crystal; functional; remark; effective metal work function [eV]
Be3Nb in contact with amorphous HfO2; ML-r²SCAN; "a learned potential made the glass; this method failed a lab check"; 3.63
Be3Pt in contact with amorphous ZrO2, interfacial oxygen 2 nm⁻²; ML-r²SCAN; "a learned potential made the glass; this method failed a lab check"; 3.74
Y3Pd on amorphous Al2O3; ML-r²SCAN; "a learned potential made the glass; this method failed a lab check"; 3.40
Pd3Al in contact with amorphous ZrO2, interfacial oxygen 2 nm⁻²; ML-r²SCAN; "a learned potential made the glass; this method failed a lab check"; 4.73